Surrogate-model predictions

alpha-Ge, 1NN complex of one In atom in place of a host Ge atom with a single Cr interstitial
functional: ML-predicted HSE06
remark: shallow levels aren't counted
transition level above valence band (+1/0): 0.41 eV

antiferrodistortive SrTiO3, Na occupying one Sr site and Mo at a site normally held by Sr side by side
functional: ML-predicted HSE06
remark: shallow levels aren't counted
ε(0/-1) above the valence band maximum: 3.26 eV

zinc-blende GaP, In_Ga substitution next to tantalum replacing a gallium atom
functional: ML-predicted HSE06
remark: shallow levels aren't counted
+2/+1 level relative to the VBM: 0.83 eV

zinc-blende GaAs, substitutional beryllium on the gallium sublattice paired with a Ti_Ga substitution
functional: ML-predicted HSE06
remark: shallow levels aren't counted
transition level for 0/-1 relative to the VBM: 0.94 eV

β-Si3N4, substitutional Ga on the Si site directly beside Zr on the Si sublattice
functional: estimated HSE06
remark: shallow levels aren't counted
transition level for -1/-2 relative to the VBM: 5.05 eV

zinc-blende BAs, C_i defect and Cd at a site normally held by B on neighbouring sites
functional: ML-HSE06
remark: shallow levels aren't counted
ε(+1/-1) − E_V: 0.69 eV

In0.5Ga0.5As, with In and Ga in alternate (001) planes (the real alloy is mostly random), Ba on Ga's site next to Sr on Ga's site
functional: ML-estimated HSE06
remark: shallow levels aren't counted
transition level above valence band (0/-1): 0.52 eV

zinc-blende ZnTe, Ga on Zn's site next to Se on Te's site
functional: ML-HSE06
remark: shallow levels aren't counted
ε(+1/-1) referenced to the valence band edge: 1.98 eV

alpha-Al2O3, one Ta atom in place of a host Al atom adjacent to one Mn atom in place of a host Al atom
functional: ML-predicted HSE06
remark: shallow levels aren't counted
transition level above valence band (+1/0): 5.06 eV

rock-salt MgO, complex of the Ni interstitial and one F atom in place of a host O atom at nearest-neighbour separation
functional: ML-estimated HSE06
remark: shallow levels aren't counted
thermodynamic charge transition level (0/-1) from the valence band: 6.43 eV

wurtzite AlN [P63mc], Nb_Al-Se_N pair
functional: ML-predicted HSE06
remark: shallow levels aren't counted
transition level above valence band (+1/0): 4.51 eV

Hf0.5Zr0.5O2 in hafnia's polar orthorhombic form, with Hf and Zr in alternate (001) planes, substitutional In on the Hf sublattice next to a Li_i interstitial
functional: ML-HSE06
remark: shallow levels aren't counted
E(+1/0) − E_VBM: 0.47 eV

hexagonal La2O3 [P-3m1], Si_O-Cr_i complex
functional: surrogate HSE06
remark: shallow levels aren't counted
+2/+1 ionization level above the VBM: 2.95 eV

wurtzite BeO, Li on Be's site next to interstitial N
functional: ML-predicted HSE06
remark: shallow levels aren't counted
location of ε(-2/-4) above the valence band edge: 7.82 eV

4H-SiC, Ga_Si-S_Si complex
functional: ML-estimated HSE06
remark: shallow levels aren't counted
ε(0/-1) − E_V: 2.75 eV

zircon-type HfSiO4, hafnium vacancy beside a niobium atom occupying a hafnium site
functional: ML-HSE06
remark: shallow levels aren't counted
E(-1/-3) − E_VBM: 1.81 eV

silicon, substitutional In on the Si sublattice paired with O replacing a Si atom
functional: surrogate HSE06
remark: shallow levels aren't counted
+1/0 thermodynamic level (from VBM): 0.67 eV

monoclinic HfO2 [P21/c], Ca substituting for Hf paired with an extra, interstitial N atom
functional: estimated HSE06
remark: shallow levels aren't counted
0/-1 level relative to the VBM: 2.5 eV

sphalerite ZnSe, complex of the N interstitial and one S atom in place of a host Se atom at nearest-neighbour separation
functional: ML-estimated HSE06
remark: shallow levels aren't counted
thermodynamic +1/0 level above the valence band: 0.63 eV

rutile TiO2, nearest-neighbor pair of lithium on the titanium site and substitutional calcium on the titanium sublattice
functional: ML-HSE06
remark: shallow levels aren't counted
-1/-3 thermodynamic level (from VBM): 0.77 eV

wurtzite GaN, N_Ga-Ga_i pair
functional: surrogate HSE06
remark: shallow levels aren't counted
+3/+2 level relative to the VBM: 0.63 eV

α-quartz SiO2 [P3221], N atom occupying an O site next to an O atom at an interstitial site
functional: ML-predicted HSE06
remark: shallow levels aren't counted
E(-1/-3) − E_VBM: 6.1 eV

C [Fd-3m], O_C-C_i pair
functional: surrogate HSE06
remark: shallow levels aren't counted
transition level for -1/-2 relative to the VBM: 5.13 eV

zinc-blende Si0.5Ge0.5, complex formed by substitutional aluminum on the silicon site and substitutional vanadium on the germanium site, compositionally ordered alloy
functional: ML-hybrid DFT (HSE06)
remark: shallow levels aren't counted
(0/-2) CTL above the VBM: 0.97 eV

monoclinic ZrO2, first-neighbour pair formed by W at a site normally held by Zr and P on the Zr sublattice
functional: ML-predicted HSE06
remark: shallow levels aren't counted
thermodynamic +3/+2 level above the valence band: 3.06 eV

β-Ga2O3 [C2/m], substitutional S on the O sublattice paired with interstitial Cl
functional: estimated HSE06
remark: shallow levels aren't counted
position of the +3/+1 level above the VBM: 1.41 eV

BN [F-43m], Si_N-W_B complex
functional: surrogate HSE06
remark: shallow levels aren't counted
thermodynamic +1/0 level above the valence band: 3.61 eV

c-In2O3, single Ca atom replacing In immediately neighbouring Ca substituting for In
functional: estimated HSE06
remark: shallow levels aren't counted
-1/-2 thermodynamic level (from VBM): 1.41 eV

InGaZnO4 [P2/m], niobium replacing a gallium atom next to the indium vacancy, an ordered alloy
functional: estimated HSE06
remark: shallow levels aren't counted
transition level above valence band (+2/0): 0.68 eV

zinc-blende ZnS, nearest-neighbor pair of interstitial F and a N_S substitution
functional: estimated HSE06
remark: shallow levels aren't counted
transition level above valence band (0/-1): 1.35 eV

zinc-blende AlAs [F-43m], Be_Al-Ca_Al complex
functional: ML-estimated HSE06
remark: shallow levels aren't counted
ε(0/-1) referenced to the valence band edge: 0.34 eV

cubic Sc2O3 [Ia-3], one Fe atom in an interstitial position as a nearest neighbour of Br occupying one O site
functional: surrogate HSE06
remark: shallow levels aren't counted
location of ε(-1/-2) above the valence band edge: 5.69 eV